# Output of a DFT surrogate for real and hypothetical materials

La$_6$O$_6$S$_2$Se$_3$Zn$_2$ (space group I$\bar{4}$m2), (001) slab
functional: ML-r2SCAN
γ$_{surf}$: 0.77 J m⁻²

monoclinic ErCu6O8Cl (space group Cm, no. 8)
functional: ML-r2SCAN+U
remark: 4f levels left out
predicted band gap: 0.00 eV

ordered Cu$_3$Ta$_{0.5}$Nb$_{0.5}$Se$_4$ (space group F$\bar{4}$3m), substitutional tungsten on the niobium site
functional: ML-HSE06
remark: further charges may be stable
(0/-) defect level above the top of the valence band: 2.21 eV

Ag$_2$LiBe$_2$F$_7$ (silver lithium beryllium fluoride) (space group P$\bar{4}$2$_1$m)
functional: ML-r2SCAN
high-frequency dielectric constant: 2.29

TcC$_3$ (technetium carbide) (space group Pmm2)
functional: ML-r2SCAN
bulk elastic modulus: 335 GPa

ScTa (space group Pmma), (001) surface
functional: ML-r2SCAN
γ$_{surf}$: 1.35 J m⁻²

K$_2$CuMnBr$_6$ (potassium copper manganese bromide) (space group I4/m)
functional: ML-r2SCAN+U+rVV10
CBM effective mass: 0.79 m_e

Sc-Ce-Ir-Zn compound ScCeIrZn (space group F$\bar{4}$3m)
functional: ML-r2SCAN
modulus of elasticity in shear: 32.1 GPa

InIBr2 (space group P321)
functional: ML-r2SCAN+rVV10
bulk elastic modulus: 14.4 GPa

V(110) on SiO2(100) (rutile structure)
functional: ML-r2SCAN+rVV10 with HSE06 band edges
barrier height Φ$_{Bn}$: 3.04 eV

Ca15OsO16 (space group Ima2)
functional: ML-r2SCAN and HSE06
static dielectric constant ε$_0$: 14.4

MoSSe monolayer (Se side down) supported on Rh(100)
functional: ML-r2SCAN+rVV10
work per unit area to rigidly separate the interface: 1.57 J m⁻²

Ga$_2$Te$_3$ (gallium telluride) (space group Cc), (10$\bar{1}$) slab
functional: ML-r2SCAN+rVV10
γ$_{surf}$: 0.46 J m⁻²

Ba-La-Ir compound BaLaIr$_4$ (space group F$\bar{4}$3m)
functional: ML-r2SCAN
bulk elastic modulus: 167 GPa

amorphous lanthanum zirconium oxide (Zr/(La+Zr) = 0.47)
functional: ML-r2SCAN+rVV10
remark: a learned potential made the glass
gravimetric density: 5.89 g/cc

Mn3Sn5Se2S10 (space group P-1)
functional: ML-r2SCAN+D4
bulk elastic modulus: 41.8 GPa

Pm-3m KMnF3(110) on Pnma BaCu2S2(001)
functional: ML-r2SCAN+rVV10 with HSE06 band edges
valence band offset (film relative to the substrate): -1.93 eV

Cu4O(SeO3)3 (space group P-1)
functional: ML-HSE06
high-frequency dielectric constant: 3.63

CaTl2F10 (space group C2)
functional: ML-HSE06
high-frequency dielectric constant: 2.48

NbPt$_2$ on top of Si(001), with interfacial Ti
functional: ML-r2SCAN
interfacial energy: -0.11 J m⁻²

KNbO3/Ba0.5Ca0.5TiO3 on SrTiO3(001)
functional: an ML model of a dielectric-dependent hybrid+SOC
remark: this method failed a lab check
conduction band offset (second layer relative to the first layer): 0.68 eV

Al(111) on InTaO4(−111) (wolframite structure)
functional: ML-r2SCAN+rVV10 with HSE06 band edges
barrier height Φ$_{Bn}$: 1.34 eV

O$_2$Se$_6$Sn$_2$ (space group P2$_1$/c), at 300 K
functional: ML-r2SCAN+rVV10
lattice thermal conductivity without isotope scattering: 0.74 W/(m·K)

As$_2$Ba$_2$O$_{10}$U (space group P$\bar{1}$), (111) slab
functional: ML-r2SCAN
γ$_{surf}$: 0.42 J m⁻²